# Estimates from a network trained on simulations for real and hypothetical materials

Ca₃MgRh (No. 12) by ML-DFT-r2SCAN → imaginary part of the dielectric constant due to interband transitions at 0.75 eV 45.0
KBiSiO₄ (No. 11) by ML-r2SCAN + SOC → CB spin splitting 0.0 meV
Fe3Co2Si3 (Cmcm) by ML-DFT-r2SCAN → vibrational contribution to the free energy at 1000 K -267 meV per atom
Tl₂OSe₂ (No. 12) by ML-r2SCAN + SOC → r2SCAN Eg w/ SOC 0.57 eV
Zr₅Si₂Mo₅Rh₃ (No. 69) by ML-DFT-r2SCAN → imaginary part of the dielectric constant due to interband transitions at 0.75 eV 59
Sc5Sn3 (P63/mcm) by ML-DFT-r2SCAN → real part ε1 of the complex permittivity for 633 nm light 2.3
Mg₆Zn₃Cr₃N₁₀ (No. 31), T = 300 K by ML-DFT-r2SCAN → κph with boundary scattering for 100 nm grains 6.5 W/m·K
CdPdF₄ (No. 140) by ML-r2SCAN + SOC → coefficient α of the SOC-induced valence-band spin splitting 0.0000 eV Å
Pt(111) on C(110) (diamond structure) by ML-r2SCAN+rVV10 (remark: this method failed a lab check) → contact angle (CA) 3 deg
Ba3Ca7La6Cu27Ni13 (R-3m) by ML-DFT-r2SCAN → mean imaginary part of the interband dielectric function from 800 to 2500 nm 43.2
Nb3Au (Fm-3m) by ML-DFT-r2SCAN → volume-normalised absorption cross-section of a small spherical particle in water over 700–1350 nm 3.18 μm²/μm³
MnGaAlSe4 (I-4) by ML-r2SCAN+rVV10 and HSE06 → largest energy harvesting figure of merit e31,f²/ε 0.25 GPa